Rough figures, taken from calculations and perturbed at random

| Formula | Space group | System | Method | Remark | Result |
|---|---|---|---|---|---|
| cubic Y2O3 | Ia-3 | complex of the Zr-on-Y substitution and a vacancy on the O sublattice at nearest-neighbour separation | approximate HSE06 | - | position of the +2/+1 level above the VBM 3.39 eV |
| AlN | P63mc | interstitially diffusing In in charge state +1, wurtzite | approximate HSE06 | r2SCAN's barrier changed by +0.47 eV from the smaller supercell to the larger, so it may not be converged in the cell's size | migration energy (within the (0 0 1) plane) 0.61 eV |
| InGaZnO4 | P2/m | extra, interstitial F atom paired with a H interstitial, an ordered alloy | approximate HSE06 | F_i can rearrange into a lower defect | binding energy for all-neutral constituents 2.67 eV |
| diamond | - | extra, interstitial H atom beside S at a C site | approximate HSE06 | - | fixed-charge binding energy for S_C(0) + H_i(0) → S_C–H_i(0) 2.84 eV |
| zinc-blende SiGe | F-43m | complex of tin on the germanium site and an oxygen interstitial, an ordered alloy | approximate HSE06 | Sn_Ge–O_i(0) can rearrange into a lower defect; Sn_Ge(0) can rearrange into a lower defect | binding energy of the neutral pair -0.08 eV |
| CaF2 | Fm-3m | single Na atom replacing Ca directly beside a single Ca vacancy | approximate HSE06 | the host may rearrange around Na_Ca–v_Ca(0); the host may rearrange around v_Ca(0) | binding energy, neutral complex from neutral partners 1.2 eV |
| ZnO | - | interstitial Hf atoms [+4], wurtzite | approximate HSE06 | - | kinetic barrier to long-range diffusion (within the (0 0 1) plane) 2.61 eV |
| germanium | - | vacancy of Ge next to interstitial O | approximate HSE06 | - | binding energy (positive if they attract) (between neutral defects) 1.88 eV |
| rutile SnO2 | P42/mnm | In_Sn-Zn_Sn pair | approximate HSE06 | the host may rearrange around In_Sn–Zn_Sn(0); the host may rearrange around In_Sn–Zn_Sn(-1) | 0/-1 ionization level above the VBM 1.51 eV |
| monoclinic HfO2 | - | one Mg atom in place of a host Hf atom directly beside the F_i defect | approximate HSE06 | Mg_Hf–F_i can rearrange into a lower defect; F_i can rearrange into a lower defect | pair binding energy at total charge -3 -0.38 eV |
| 4H-SiC | - | Si on the C sublattice immediately neighbouring N on the C sublattice | approximate HSE06 | - | binding energy (positive if they attract) (Fermi level at the conduction band's bottom) 0.4 eV |
| diamond cubic Si | Fd3̄m | defect pair of vanadium at an interstitial site and a substitutional gold impurity | approximate DFT-HSE06 | - | binding energy (positive if they attract) (between neutral defects) 2 eV |
| rhombohedral LaAlO3 | - | substitutional Mg on the Al site paired with a vacant La site at nearest-neighbour distance | approximate HSE06 | the host may rearrange around Mg_Al–v_La(0) | transition level above valence band (0/-3) 0.9 eV |
| alpha-SnO | P4/nmm | single K atom replacing Sn immediately neighbouring Ga occupying one Sn site | approximate HSE06 | - | binding energy associated with Ga_Sn(+1) + K_Sn(-1) → Ga_Sn–K_Sn(0) 0.7 eV |
| m-ZrO2 | - | oxygen interstitial beside an oxygen atom at an interstitial site | approximate HSE06 | O_i–O_i(0) is lower with its parts further apart | binding energy, neutral complex from neutral partners 0.3 eV |
| GaN | P63mc | Li migration by the interstitial mechanism, wurtzite, charge +1 | approximate r2SCAN | - | long-range migration barrier (along [0 0 1]) 0.91 eV |
| alpha-Al2O3 | - | complex of a Ga atom occupying an Al site and Ge replacing an Al atom | approximate HSE06 | - | thermodynamic +1/-1 level above the valence band 5.25 eV |
| LiTaO3 | - | diffusing Sb interstitials in charge state +3, rhombohedral | approximate HSE06 | - | energy barrier for diffusion (excluding formation) (within the (0 0 1) plane) 4.83 eV |
| low quartz (SiO2) | - | C on Si's site next to a vacancy of Si | approximate HSE06 | C_Si–v_Si(-3) may not be converged; C_Si–v_Si can rearrange into a lower defect; v_Si(-3) may not be converged | defect-pair binding energy for C_Si(0) + v_Si(-3) → C_Si–v_Si(-3) 1.2 eV |
| anatase TiO2 | - | N_O-H_i complex | approximate HSE06 | N_O–H_i(+6) may not be converged | transition level above valence band (+6/0) 2.26 eV |
| HfZrO4 | Pc | Mg_Hf-Si_Hf complex, an ordered alloy | approximate HSE06 | the host may rearrange around Mg_Hf–Si_Hf(0) | pair binding energy (Mg_Hf(-1) + Si_Hf(+1) → Mg_Hf–Si_Hf(0)) 1.67 eV |
| wurtzite BeO | - | O vacancy next to a vacancy on the Be sublattice | approximate HSE06 | - | pair binding energy at total charge +2 2 eV |
| HfSiO4 | I41/amd | V_Hf defect paired with H at an interstitial site at nearest-neighbour distance | approximate HSE06 | the host may rearrange around v_Hf–H_i(+1) | binding energy of the pair in charge state +1 1.62 eV |
| orthorhombic YF3 | - | interstitially diffusing Ni in the +2 charge state, unpaired electrons: 2 | approximate r2SCAN | - | migration enthalpy (along [0 1 0]) 1.72 eV |
| hexagonal La2O3 | - | Ge atom occupying a La site paired with substitutional N on the O sublattice | approximate HSE06 | Ge_La–N_O(+8) may not be converged; the host may rearrange around N_O(+7); N_O(+7) may not be converged | binding energy evaluated at the host's own trapped hole's level 0.6 eV |
| zinc-blende GaAs | F-43m | S substituting for As paired with Sn substituting for Ga | approximate HSE06 | - | equilibrium binding energy at the conduction band's bottom 0.29 eV |
| zircon, ZrSiO4 | - | single N atom replacing O adjacent to P substituting for Si | approximate HSE06 | - | complex binding energy, N_O(+1) + P_Si(+1) → N_O–P_Si(+2) -0.26 eV |
| β-Si3N4 | - | extra O atom between lattice sites as a nearest neighbour of interstitial O | approximate HSE06 | O_i–O_i can rearrange into a lower defect | energy of the 0/-1 transition above the valence band top 2.14 eV |
| zinc-blende BAs | - | diffusing Mo interstitials [+1], unpaired electrons: 1 | approximate r2SCAN | If the spin changes on the way, to 3 unpaired electrons, the barrier in r2SCAN could be as low as 3.10 eV; If the spin changes on the way, to 3 unpaired electrons, the barrier in HSE06 could be as low as 3.05 eV | rate-limiting migration barrier (in all three dimensions) 3.53 eV |
| quartz-type GeO2 | - | one Si atom in place of a host Ge atom and the Al-on-Ge substitution on neighbouring sites | approximate HSE06 | - | 0/-1 charge-state transition energy above the VBM 1.25 eV |
| bulk hexagonal BN | - | V_B vacancy beside an O atom occupying a N site | approximate HSE06 | - | 0/-1 ionization level above the VBM 2.14 eV |
| bulk 2H-WS2 | - | Cl_S-V_W pair | approximate HSE06 | Cl_S–v_W(-3) may not be converged; at or just beyond a band edge in HSE06 | transition level above valence band (-2/-3) 1.8 eV |